melt-quenched amorphous Ge$_{0.4}$Se$_{0.31}$Ga$_{0.19}$Te$_{0.1}$ by ML-r²SCAN+D3 (remark: a learned potential made the glass) → formation energy -0.2 eV/atom
melt-quenched amorphous scandium silicon oxynitride (Sc$_{0.52}$Si$_{0.48}$O$_{0.87}$N$_{0.58}$) by ML-DFT-r2SCAN (remark: a learned potential made the glass) → formation energy -2.5 eV/atom
amorphous Si62Al24La7Ti7 oxide by ML-DFT-r2SCAN (remark: a learned potential made the glass) → formation energy -3.0 eV/atom
melt-quenched amorphous Ti$_{0.44}$Al$_{0.32}$Ga$_{0.24}$O$_x$ by ML-DFT-r2SCAN (remark: a learned potential made the glass) → formation energy -2.8 eV/atom
amorphous Si19Se67S14 by ML-r²SCAN+D3 (remark: a learned potential made the glass) → formation energy -0.2 eV/atom
melt-quenched amorphous aluminum silicon scandium oxynitride (Al$_{0.6}$Si$_{0.34}$Sc$_{0.06}$O$_{0.835}$N$_{0.557}$) by ML-DFT-r2SCAN (remark: a learned potential made the glass) → formation energy -2.3 eV/atom
melt-quenched amorphous Si$_{0.63}$La$_{0.27}$Ti$_{0.1}$O$_x$ by ML-DFT-r2SCAN (remark: a learned potential made the glass) → formation energy -3.2 eV/atom
amorphous Ge15As7S39Te39 by ML-r²SCAN+D3 (remark: a learned potential made the glass) → formation energy -0.1 eV/atom